Estimated by a model fitted to DFT

Fd-3m LuRh2(110) on Pnma ScAlO3(001) by surrogate r2SCAN+rVV10 (remark: this method failed a lab check: work of separation) => work of separation 2 J/m^2
SrBi$_2$Ta$_2$O$_9$ (100) on Li$_2$Te (111) by surrogate r2SCAN+rVV10 => work of separation 0.9 J/m^2
Au (100) on MgCu$_2$ (111) by surrogate r2SCAN+rVV10 => work of separation 3 J/m^2
NbAu$_2$ (10$\bar{1}$0) on CrB$_4$ (101) by surrogate r2SCAN+rVV10 => work of separation 4.2 J/m^2
P63/mmc LiO(10-12) on Pmn21 Cu3AsS4(110) by surrogate r2SCAN+rVV10 => work of separation 0.7 J/m^2
BaPd (010) on V$_3$S (110) by surrogate r2SCAN+rVV10 => work of separation 1.1 J/m^2
NiSb$_2$ (010) on Cu$_3$Au (110) by surrogate r2SCAN+rVV10 => work of separation 2.2 J/m^2
Mo$_3$Ge (111) on SrMg$_2$N$_2$ (0001) by surrogate r2SCAN+rVV10 (remark: this method failed a lab check: work of separation) => work of separation 2.7 J/m^2